Machine-learning estimates, not calculations

| Crystal | System | Functional | Remark | Ε(+2/+1) referenced to the valence band edge [eV] |
|---|---|---|---|---|
| α-quartz GeO2 | N on O's site next to Te on O's site | ML-predicted HSE06 | shallow levels aren't counted | 1.59 |